# Predictions of a model fitted to DFT for real and hypothetical materials (not first-principles results)

[ML-r2SCAN+U+rVV10 shifted to the HSE06 gap] K3Tb2CeFe2Cl15 (space group P1): onset of direct absorption at 10 per μm = 5.55 eV
[ML-r2SCAN shifted to the HSE06 gap] LaSc3O6 (space group P-62c, #190): onset of direct absorption at 10 per μm = 5.88 eV
[ML-r2SCAN+U shifted to the HSE06 gap] BaCo(VO4)2 (space group R-3, #148): onset of direct absorption at 10 per μm = 3.18 eV
[ML-r2SCAN+U shifted to the HSE06 gap] MgNiCr2O8 (space group P1, #1): onset of direct absorption at 10 per μm = 3.60 eV
[ML-r2SCAN+U shifted to the HSE06 gap] RbMoO(IO4)Cl (space group P4/nmm, #129): onset of direct absorption at 10 per μm = 4.11 eV
[ML-r2SCAN+rVV10 shifted to the HSE06 gap] CsLa2Ag3Te5 (space group Cmcm, #63): onset of direct absorption at 10 per μm = 2.50 eV
[ML-r2SCAN shifted to the HSE06 gap] Li2H2Te (space group C2/c, #15): onset of direct absorption at 10 per μm = 4.50 eV
[ML-r2SCAN shifted to the HSE06 gap] Sr16Y3Ta3As6Se18O26 (space group P21, #4): onset of direct absorption at 10 per μm = 3.46 eV